Task: estimate the ML-r2SCAN+rVV10 with HSE06 band edges result for ML MoSSe (S side down) contacted by As (0001) (remark: this method failed a lab check).
Answer: φBn 0.2 eV

Task: estimate the ML-r2SCAN+rVV10 result for a PdPtHg2Bi2(001) slab in P-1, No. 2.
Answer: surface energy 0.7 J/m^2

Task: estimate the ML-r2SCAN+rVV10 result for amorphous Al19Te35Se46 (remark: a learned potential made the glass).
Answer: tensile modulus 22 GPa

Task: estimate the ML-r2SCAN+rVV10 with HSE06 band edges result for a CuSe2 (001) contact to SiS2 (010) (remark: this method failed a lab check).
Answer: φBn 1.9 eV